Surrogate-model predictions:

Q: What does an ML model of a learned potential give for non-crystalline 36.1La<sub>2</sub>O<sub>3</sub>-38.1SiO<sub>2</sub>-25.9SrO (mol%)?
A: The density is 5.04 g/cm³.

Task: estimate the ML-HSE06 + spin-orbit coupling result for the Zn<sub>0.625</sub>Cd<sub>0.375</sub>Se<sub>0.4375</sub>Te<sub>0.5625</sub>/Al<sub>0.3125</sub>Ga<sub>0.6875</sub>As<sub>0.625</sub>Sb<sub>0.375</sub> heterojunction on a (001) InAs substrate (remark: this method failed a lab check).
Answer: valence band offset E<sub>v</sub>(Zn<sub>0.625</sub>Cd<sub>0.375</sub>Se<sub>0.4375</sub>Te<sub>0.5625</sub>) − E<sub>v</sub>(Al<sub>0.3125</sub>Ga<sub>0.6875</sub>As<sub>0.625</sub>Sb<sub>0.375</sub>) -0.66 eV

Q: What does ML-r2SCAN with HSE06 band edges give for MoNi<sub>3</sub> in contact with diamond(110) (remark: this method failed a lab check)?
A: The Φ<sub>Bn</sub> is 4.35 eV.

Q: What does ML-r2SCAN give for Hg<sub>2</sub>LaO<sub>6</sub>Sb (Pc, monoclinic)?
A: The high-frequency dielectric constant is 4.87.

Task: estimate the ML model of the study of adsorption in HSE06+D4 (starting from r2SCAN's structures) result for Al<sub>2</sub>NP(112) surface (P-4m2, tetragonal).
Answer: E<sub>ads</sub>(H) from HSE06+D4 -0.35 eV

Q: What does ML-HSE06 + spin-orbit coupling give for In0.3125Ga0.6875As0.75Sb0.25/AlSb on InAs(110) (remark: this method failed a lab check)?
A: The valence band offset E<sub>v</sub>(In<sub>0.3125</sub>Ga<sub>0.6875</sub>As<sub>0.75</sub>Sb<sub>0.25</sub>) − E<sub>v</sub>(AlSb) is 0.10 eV.

Task: estimate the ML-r2SCAN+rVV10 with HSE06 band edges result for Cccm SrGa2Te4(010) on I-42d CuGaS2(101).
Answer: valence band offset E<sub>v</sub>(SrGa<sub>2</sub>Te<sub>4</sub>) − E<sub>v</sub>(CuGaS<sub>2</sub>) 0.42 eV

Task: estimate the ML-r2SCAN result for Ba<sub>8</sub>Hf<sub>7</sub>O<sub>24</sub>Pt(11-21) surface (P-3m1, trigonal).
Answer: E<sub>vac</sub> − E<sub>VBM</sub> 4.10 eV

Q: What does ML-HSE06 give for AgF<sub>24</sub>LiMg<sub>8</sub>Rh<sub>2</sub> (Cm, monoclinic)?
A: The predicted energy band gap is 3.89 eV.

Task: estimate the ML-r2SCAN result for Ir<sub>8</sub>La<sub>3</sub>Mg (R3m, rhombohedral).
Answer: ρ(300 K) 133 micro-ohm cm

Q: What does ML-r2SCAN give for AuS<sub>2</sub>Zr(10-14) surface (R3m, rhombohedral)?
A: The surface energy is 0.36 J m-2.

Q: What does ML-r2SCAN give for the Sm2InTe(0001) surface (R-3m)?
A: The surface energy is 0.88 J m-2.

Q: What does ML-r2SCAN give for the (10-11) surface of CaMgGe (P-62m) (from the bulk band edges)?
A: The E<sub>vac</sub> − E<sub>VBM</sub> is 2.82 eV.

Task: estimate the ML-r2SCAN result for Pd2InF7 (C2221) (at 300 K).
Answer: monoisotopic lattice thermal conductivity 2.60 W/m-K

Q: What does ML-r2SCAN+U give for Sr3Mn2ZrO9 (P-3m1)?
A: The conduction-band effective mass is 0.73 m_0.

Task: estimate the ML-HSE06 result for Ca<sub>3</sub>In<sub>4</sub>O<sub>9</sub> (Cmm2, orthorhombic).
Answer: high-frequency dielectric constant 3.84

Q: What does an ML model of a learned potential give for non-crystalline Si<sub>0.68</sub>Ta<sub>0.32</sub>O<sub>1.793</sub>N<sub>0.245</sub>?
A: The density is 3.91 g/cm³.

Task: estimate the ML-r2SCAN result for F<sub>6</sub>GaNaRbTl (F-43m, cubic).
Answer: E<sub>f</sub> -2.84 eV/atom

Task: estimate the ML-r2SCAN result for a neutral O vacancy in KO<sub>6</sub>PaSe (P312, trigonal) (O-rich chemical potentials).
Answer: E<sub>form</sub> 1.70 eV

Task: estimate the ML-r2SCAN result for a Ga<sub>3</sub>Be gate on amorphous zirconia, interfacial oxygen 7 nm⁻² (remark: a learned potential made the glass).
Answer: work of adhesion W<sub>ad</sub> for rigid separation 3.71 J m-2

Task: estimate the ML-HSE06 result for AgF<sub>5</sub>Zn<sub>2</sub> (C2/c, monoclinic).
Answer: predicted energy band gap 3.68 eV

Task: estimate the ML model of a learned potential result for amorphous Ga31Si17Te30Se22.
Answer: density 4.45 g/cm³

Q: What does ML-r2SCAN+U+rVV10 give for Br<sub>6</sub>F<sub>12</sub>Li<sub>2</sub>Sn<sub>3</sub>U (Pc, monoclinic)?
A: The conduction-band effective mass is 12.3 m_0.

Q: What does ML-r2SCAN give for In<sub>2</sub>PdPt<sub>9</sub> (P4/mmm, tetragonal)?
A: The E<sub>f</sub> is -0.29 eV/atom.